CaMnCl4 in I41/amd
functional: ML-r²SCAN+U+rVV10
CBM effective mass: 3 m0

Ra2AcNbO6 in C2/m
functional: ML-DFT (r2SCAN)
CBM effective mass: 0.8 m0

MgCd2P2 in P-3m1
functional: ML-r²SCAN+rVV10
CBM effective mass: 0.15 m0

Sr4Zr2TiTeSe9 in P-1
functional: ML-r²SCAN+rVV10
CBM effective mass: 0.8 m0

Pb3Zr2TiO12 in P2/c
functional: ML-r²SCAN+rVV10
CBM effective mass: 0.5 m0

KRbNa7Hf8Tl7Cl48 in P3
functional: ML-r²SCAN+rVV10
CBM effective mass: 10 m0

SrAlSiH in P3m1
functional: ML-DFT (r2SCAN)
CBM effective mass: 0.4 m0

K2AcYO4 in P21/c
functional: ML-DFT (r2SCAN)
CBM effective mass: 0.5 m0

ZrO(NO2)2 in P21/m
functional: ML-r²SCAN+rVV10
CBM effective mass: 4 m0

Y2GeO4(CO3) in P-1
functional: ML-DFT (r2SCAN)
CBM effective mass: 0.7 m0

BaNi2Sn2O7 in I4/mmm
functional: ML-r²SCAN+U
CBM effective mass: 0.3 m0

strontium hexafluoroaurate(V) (SrAu2F12) in P-4m2
functional: ML-r²SCAN+rVV10
CBM effective mass: 1.8 m0

LiRaMgSiN3 in P-1
functional: ML-DFT (r2SCAN)
CBM effective mass: 0.6 m0

TlLiFe2Br8 in P-3
functional: ML-r²SCAN+U+rVV10
CBM effective mass: 22 m0

SrAlSnH in P3m1
functional: ML-DFT (r2SCAN)
CBM effective mass: 0.3 m0

ordered SrBr1.6Cl0.4 in P4/n
functional: ML-r²SCAN+rVV10
CBM effective mass: 0.5 m0

RbBaPuO4 in I4mm
functional: ML-r²SCAN+U
CBM effective mass: 10 m0

C5H12ClVO2 in P21
functional: ML-r²SCAN+rVV10
CBM effective mass: 25 m0

K2SrPuO4 in P2/m
functional: ML-HSE06 with spin-orbit coupling where it matters, over all directions
CBM effective mass: 7 m0

C14H9BrF2O2S in P-1
functional: ML-r²SCAN+rVV10
CBM effective mass: 7 m0

CsPtAtO6 in P312
functional: ML-DFT (r2SCAN)
CBM effective mass: 2.2 m0

Pd3(Te2O5)(TeO3)Br2 in Pnma
functional: ML-DFT (r2SCAN)
CBM effective mass: 1.8 m0

RbKCdF4 in I4mm
functional: ML-DFT (r2SCAN)
CBM effective mass: 0.5 m0

AgCd2GaTe4 in I-42m
functional: ML-HSE06 with spin-orbit coupling where it matters, over all directions
CBM effective mass: 0.10 m0

BiSiBO5 in P-1
functional: ML-DFT (r2SCAN)
CBM effective mass: 1.6 m0

Sb5Se2S3F5 in Ima2
functional: ML-DFT (r2SCAN)
CBM effective mass: 0.6 m0

Cs6IBr5 in C2/m
functional: ML-r²SCAN+rVV10
CBM effective mass: 0.4 m0

MnInCrO4 in Imma
functional: ML-r²SCAN+U
CBM effective mass: 0.4 m0

skutterudite Co2Ge3Se3
functional: ML-DFT (r2SCAN)
CBM effective mass: 1.7 m0

Na2PdSeS in Cmc21
functional: ML-DFT (r2SCAN)
CBM effective mass: 0.6 m0

KY(SeO4)2 in I-4
functional: ML-DFT (r2SCAN)
CBM effective mass: 0.6 m0

HgMn6O13 in P-1
functional: ML-r²SCAN+U
CBM effective mass: 3 m0